Estimated by a model fitted to DFT

| compound | space group | case | theory | migration barrier [eV] |
|---|---|---|---|---|
| bixbyite indium oxide | - | vacancy-assisted diffusion of substitutional gallium on indium sites, q = -3 | surrogate DFT-HSE06 | 2.14 |
| zinc-blende ZnS | - | vacancy-assisted diffusion of substitutional aluminum on zinc sites, q = -1 | estimated DFT-r2SCAN | 1.63 |
| ZnO (zinc oxide) | - | molybdenum hopping between interstitial positions, q = +4 | ML-predicted DFT-r2SCAN | 1.32 |
| corundum alumina | - | nickel hopping between interstitial positions, q = +1 | ML-estimated DFT-r2SCAN | 2.08 |
| Si (silicon) | - | magnesium hopping between interstitial positions, q = 0 | ML-DFT-r2SCAN | 1.23 |
| InP (indium phosphide) | - | vacancy-assisted diffusion of substitutional cadmium on indium sites, q = -4 | ML-predicted DFT-HSE06 | 1.84 |
| ZnTe (zinc telluride) | - | sulfur hopping between interstitial positions, q = +2 | surrogate DFT-r2SCAN | 0.68 |
| bixbyite scandium oxide | - | vacancy-assisted diffusion of substitutional lithium on scandium sites, q = -5 | ML-DFT-r2SCAN | 1.88 |
| 3C-silicon carbide | - | iron hopping between interstitial positions, q = +1 | ML-estimated DFT-r2SCAN | 2.24 |
| rutile germanium dioxide | - | carbon hopping between interstitial positions, q = +2 | ML-estimated DFT-HSE06 | 1.59 |
| orthorhombic disilicon dinitride oxide | - | vanadium hopping between interstitial positions, q = +3 | surrogate DFT-r2SCAN | 0.88 |
| tetragonal zirconia | - | nitrogen hopping between interstitial positions, q = -1 | ML-estimated DFT-r2SCAN | 1.12 |
| garnet YAG | - | scandium hopping between interstitial positions, q = +1 | ML-DFT-r2SCAN | 0.93 |
| zinc-blende boron arsenide | - | silicon hopping between interstitial positions, q = +4 | ML-estimated DFT-HSE06 | 2.57 |
| bixbyite yttrium oxide | - | vacancy-assisted diffusion of substitutional tungsten on yttrium sites, q = -2 | surrogate DFT-r2SCAN | 3.15 |
| YF3 | Pnma | Pd migration by the interstitial mechanism, orthorhombic, charge +1 | ML-predicted DFT-r2SCAN | 1.2 |
| BeO | P63mc | Fe migration by the interstitial mechanism, wurtzite, charge +1 | surrogate DFT-r2SCAN | 1.08 |
| diamond-cubic carbon | - | beryllium hopping between interstitial positions, q = +2 | ML-estimated DFT-HSE06 | 1.16 |
| α-quartz silica | - | magnesium hopping between interstitial positions, q = 0 | ML-DFT-r2SCAN | 0.68 |
| AlN | P63mc | Hf migration by the interstitial mechanism, wurtzite, charge +4 | ML-predicted DFT-HSE06 | 1.95 |
| GaP (gallium phosphide) | - | vacancy-assisted diffusion of substitutional beryllium on gallium sites, q = -4 | surrogate DFT-r2SCAN | 2.05 |
| CdTe (cadmium telluride) | - | helium hopping between interstitial positions, q = 0 | ML-predicted DFT-r2SCAN | 0.55 |
| zircon-type hafnium silicate | - | gallium hopping between interstitial positions, q = -1 | ML-estimated DFT-r2SCAN | 0.49 |
| Ge (germanium) | - | carbon hopping between interstitial positions, q = +2 | estimated DFT-HSE06 | 0.77 |
| WC-type tantalum nitride | - | vacancy-assisted diffusion of substitutional tin on tantalum sites | ML-estimated DFT-r2SCAN | 3.6 |
| monoclinic hafnium oxide | - | vacancy-assisted diffusion of substitutional phosphorus on oxygen sites, q = +1 | estimated DFT-r2SCAN | 2.61 |
| rhombohedral yttrium oxyfluoride | - | calcium hopping between interstitial positions, q = +2 | estimated DFT-r2SCAN | 1.72 |
| fluorite-type calcium fluoride | - | arsenic hopping between interstitial positions, q = -1 | ML-estimated DFT-r2SCAN | 0.68 |
| AlAs (aluminum arsenide) | - | sulfur hopping between interstitial positions, q = +1 | ML-estimated DFT-r2SCAN | 1.26 |
| ZnSe | F-43m | Fe migration by the interstitial mechanism, zinc-blende, charge +2 | ML-predicted DFT-r2SCAN | 0.67 |
| β-gallium oxide | - | arsenic hopping between interstitial positions, q = -1 | estimated DFT-HSE06 | 0.47 |
| C54 titanium disilicide | - | vacancy-assisted diffusion of substitutional magnesium on titanium sites | ML-predicted DFT-r2SCAN | 3.77 |